C2/m Ni3Sn4(001) on Pnma SrSnO3(010) / ML-r2SCAN+rVV10 with HSE06 band edges (remark: this method failed a lab check) / ΦBn: 0.53 eV